Rough figures, taken from calculations and perturbed at random.

According to approximate DFT (r2SCAN), the segregation energy (from the interior of In0.5Al0.5As) for Sb in place of As at the interface of In0.5Al0.5As on In0.5Ga0.5As(001) (0.72×10¹⁴ per cm²) equals about -0.20 eV.
The approximate hybrid DFT (HSE06) result for the segregation energy (from the interior of Si) of Na as an interstitial at the interface of Si0.75Ge0.25 on Si(001) (1.69×10¹⁴ per cm²) (remark: the alloy is an ordered stand-in) is about -0.16 eV.
The approximate hybrid DFT (HSE06) data give the binding energy (positive if they attract) (between neutral defects) for Mg_Hf–Mg_Hf in monoclinic HfO2 (P21/c) (remark: the host may rearrange around Mg_Hf–Mg_Hf(0)) as 1.09 eV.
Density functional theory with approximate hybrid DFT (HSE06) puts the binding energy (positive if they attract) (between neutral defects) for Ca_Al–Zr_Al in aluminum nitride (AlN) at 4.2 eV.
